CaPtGa (space group Pnma, #62) by ML-r²SCAN -> bulk modulus 90 GPa
YMgAgGe2 (space group I-4m2) by ML-r²SCAN -> bulk modulus 79 GPa
YHf3Si (space group I4mm, #107) by ML-r²SCAN -> bulk modulus 96 GPa
Sr4MgNi4Sb3 (space group P3m1, #156) by ML-r²SCAN -> bulk modulus 52 GPa
TiPt2AsPS2 (space group Pnma, #62) by ML-r²SCAN -> bulk modulus 102 GPa
Mn2Zn3RuN2 (space group P21/c) by ML-r²SCAN -> bulk modulus 133 GPa
K14Ti3Si3O26 (space group P-1, #2) by ML-r2SCAN+U -> bulk modulus 41.0 GPa
Mg4Ag3Te12Ru6O12 (space group Cm, #8) by ML-r²SCAN -> bulk modulus 66 GPa
RbFe3Ru4O12 (space group Im-3, #204) by ML-r²SCAN -> bulk modulus 227 GPa
CoAlBO4 (space group Pnma, #62) by ML-r2SCAN+U -> bulk modulus 202 GPa
SrCa7Zr12O32 (space group Cm, #8) by ML-r²SCAN -> bulk modulus 117 GPa
ScMgIn3 (space group I-4m2) by ML-r²SCAN -> bulk modulus 59 GPa
Sr2Pd3 (space group P-31m, #162) by ML-r²SCAN -> bulk modulus 59 GPa
PbZn6Al8Se20 (space group I-4, #82) by ML-r2SCAN+rVV10 -> bulk modulus 45.0 GPa
Sr3AlO (space group Pm-3m, #221) by ML-r²SCAN -> bulk modulus 42.5 GPa
CaZnNiW (space group Imm2, #44) by ML-r²SCAN -> bulk modulus 88 GPa